At the ML-r2SCAN+rVV10 level, LuTl4AgTe4 [P21] shows an estimated band gap of 1.04 eV. According to ML-r²SCAN, the neutral Vac(Tl) defect in TlLaS3 [C2] (Tl-rich conditions) has a formation energy of 2.07 eV. According to ML-r²SCAN, the neutral Vac(Ca) defect in Nd2CaO4 [Pnma] (Ca-rich conditions) has a formation energy of 8.21 eV. At the ML-r²SCAN level, Mn3Dy4O9 [R32] shows a hole mass of 9.0 m_e. At the ML-r2SCAN+rVV10 level, the In2Sc2Si3Ge4(011) surface [Pnnm] shows a work function of 4.33 eV. At the ML-r²SCAN level, Na3Li2SbO5 [C2/m] shows an estimated band gap of 3.26 eV. At the ML-r2SCAN+rVV10 level, UNa2GeO6 [P2_1/m] shows an electron effective mass of 24.0 m_e. According to ML-r²SCAN, Ba and Cr on each other's sites in CrBa2Se4 [Pnma] (charge: 0) has an energy to exchange two nearby atoms of 4.22 eV. According to ML-r²SCAN, ReSnO4 [P-1] has a bulk modulus of 145 GPa. At the ML-HSE06 level, Sr7V3O19SH3 [P6_3mc] shows an estimated band gap of 4.91 eV. According to ML-r2SCAN+rVV10, Pb3S4 [Pm-3m] has a formation energy of -0.35 eV/atom. At the ML-r²SCAN level, Ra3Se2O9 [P6_3/mmc] shows an estimated band gap of 2.73 eV.